Tl2Ru2F7 in Cmmm; ML-r2SCAN; formation energy per atom including spin-orbit coupling: -1.84 eV atom⁻¹
In2NpO5 in C2/c; ML-r2SCAN; formation energy per atom including spin-orbit coupling: -2.45 eV atom⁻¹
TaPd4Ge in C2/m; ML-r2SCAN; formation energy per atom including spin-orbit coupling: -0.37 eV atom⁻¹
Tl6In2Os3Cl14O8 in P-1; ML-r2SCAN+rVV10; formation energy per atom including spin-orbit coupling: -1.16 eV atom⁻¹
LaMg3 in P63/mmc; ML-r2SCAN; formation energy per atom including spin-orbit coupling: -0.09 eV atom⁻¹
defect pyrochlore NaSbO3; ML-r2SCAN; formation energy per atom including spin-orbit coupling: -1.74 eV atom⁻¹
Li2TeS3 in P21/c; ML-r2SCAN+rVV10; formation energy per atom including spin-orbit coupling: -0.79 eV atom⁻¹
Bi4CdTeO6 in C2; ML-r2SCAN; formation energy per atom including spin-orbit coupling: -0.97 eV atom⁻¹
K2Ag2NpSe4 in C2/m; ML-r2SCAN+rVV10; formation energy per atom including spin-orbit coupling: -1.18 eV atom⁻¹
Bi4Y3ThS8 in R-3m; ML-r2SCAN; formation energy per atom including spin-orbit coupling: -1.50 eV atom⁻¹
KHgPO4 in P-421m; ML-r2SCAN+rVV10; formation energy per atom including spin-orbit coupling: -1.91 eV atom⁻¹
Ag8SeF6 in R-3; ML-r2SCAN; formation energy per atom including spin-orbit coupling: -0.92 eV atom⁻¹